Surrogate-model predictions (not calculations)

According to ML-r2SCAN+rVV10, Se2Cl (P1, triclinic) has a hole effective mass of 1.32 mₑ.
According to ML-r2SCAN+rVV10 with HSE06 band edges, potassium bromide (100)/BaMg2Sb2(10-11), lattice match 2 has a valence band offset of KBr with respect to BaMg2Sb2 of -3.70 eV.
According to ML-RPBE, the (211) surface plane of Pr12Ni6Tl (Im-3, cubic) has an E_ads(O) from RPBE of -2.84 eV.
According to ML-r2SCAN+rVV10 with HSE06 band edges, monolayer α-In2Se3 (tetrahedral In down) on W(100) (remark: this method failed a lab check) has an n-type Schottky barrier height of 0.40 eV.
According to ML-HSE06 with spin–orbit coupling, InxAl1−xP (x = 0.6875)/GaAs1−xSbx (x = 0.9375) (substrate: In0.375Ga0.625As(001)) (remark: this method failed a lab check) has a valence band offset of In0.6875Al0.3125P with respect to GaAs0.0625Sb0.9375 of -1.42 eV.
According to ML-r²SCAN, ScPt3 (Pmmn, orthorhombic) has a bulk modulus K of 213 GPa.
According to ML-r2SCAN, quasi-harmonic to first order, Ca6Hf13N19 (R-3, rhombohedral) has a r2SCAN-calculated average linear thermal expansivity at T = 300 K of 7.2 ppm/°C.
At the ML-r²SCAN level, Ca4Pt3Au (Pmm2, orthorhombic) shows a plasma energy ħω_p of 3.66 eV.
According to ML-r2SCAN+rVV10, Cu2SnN3 (Imm2) has a G of 39.6 GPa.
At the ML-r²SCAN level, LiLa(CN2)2 (I422, tetragonal) shows a bulk modulus K of 86 GPa.
At the ML-r²SCAN level, amorphous SiO2/HfO2 with an oxide layer of 75% Eu and 25% P (remark: a learned potential made the glass; this method failed a lab check; the HfO2 is largely crystalline) shows a V_t shift of -0.417 V.
At the ML model of the study of adsorption in HSE06+D4 (starting from r2SCAN's structures) level, the (01-15) surface plane of LuZr2Pd3S7 (R3m, rhombohedral) shows an E_ads of CO (HSE06+D4) of -1.27 eV.
According to ML-r2SCAN+rVV10, amorphous GeSbSe (atomic ratio Ge:Sb:Se = 7:8:85) (remark: a learned potential made the glass) has a formation energy per atom of -0.01 eV atom⁻¹.
According to ML-r²SCAN, the (001) surface plane of Ag6ZnAl (P4/mmm, tetragonal) has a WF of 4.25 eV.
At the ML-HSE06 level, RuTa2O7 (Cm, monoclinic) shows an estimated bandgap energy of 1.61 eV.
At the ML-r2SCAN+rVV10 with HSE06 band edges level, erbium oxyselenide (01-11)/RbO(011) (remark: 4f levels left out) shows a valence band offset of Er2O2Se with respect to RbO of -1.69 eV.
According to ML-HSE06, a Sb_Se center in SiSeS (P2_1/c, monoclinic) (remark: further charges may be stable) has a (0/-) thermodynamic transition level above the valence band edge of 2.03 eV.
At the ML-r²SCAN level, ErTa3O9 (C2/m, monoclinic) (remark: without LO-TO splitting) shows an ω_max(Γ) of 932 cm-1.
At the ML-r2SCAN+rVV10 with HSE06 band edges level, a niobium phosphide (103)/copper indium telluride (110) Schottky contact (remark: this method failed a lab check) shows an n-type Schottky barrier height of 0.37 eV.
According to ML-r2SCAN, averaged at 300 K, over all directions, InIrS (Pmn2_1, orthorhombic) has a mean hole effective mass m_h* of 0.62 mₑ.
According to ML-r²SCAN, Hf5Ge3 on AlAs(110) has an interface energy E_int of 0.79 J/m².
According to ML-r2SCAN with HSE06 band edges, a Tb-on-Si substitution in silica (No. 152) (remark: further charges may be stable; 4f levels left out) has a (0/-) thermodynamic transition level above the valence band edge of 2.55 eV.
At the ML-r2SCAN+rVV10 level, Im-3m Mo(110) on P63mc ZrSb(10-10) (remark: this method failed a lab check) shows an ideal work of separation (W_sep) of 3.01 J/m².
According to ML-r²SCAN, the (0001) surface plane of Ir3Li2 (P-3m1, trigonal) has a WF of 2.99 eV.
At the ML-r²SCAN level, a dilute Sb solute in Ru (P63/mmc) shows an enthalpy of solution from the pure element of 1.01 eV.
At the ML-r²SCAN level, the (10-1) surface plane of Na2UMo2O10 (P-1, triclinic) shows a γ_surf of 0.30 J/m².
At the ML-RPBE level, the (20-1) surface plane of V6ZnAg2Sn2Pd5 (C2/m, monoclinic) shows an OH adsorption energy (RPBE) of -0.44 eV.
At the ML-r²SCAN level, Nb5Zn (C2/m, monoclinic) shows a G of 44.0 GPa.
According to ML-r2SCAN with HSE06 band edges, a VNi2Ga/zinc telluride (001) Schottky junction (remark: this method failed a lab check) has an n-type Schottky barrier height of 1.21 eV.
According to ML-r2SCAN+rVV10, As24H28F10N2O6 (P-1, triclinic) has a conduction-band effective mass of 2.61 mₑ.
According to ML-HSE06 with spin–orbit coupling, In0.9375Al0.0625As0.8125Sb0.1875/InP0.8125Sb0.1875 on InP(001) (remark: this method failed a lab check) has a valence band offset of In0.9375Al0.0625As0.8125Sb0.1875 with respect to InP0.8125Sb0.1875 of 0.32 eV.
According to ML-r²SCAN, the (105) surface plane of LuCu4 (Imma, orthorhombic) has a γ_surf of 1.57 J/m².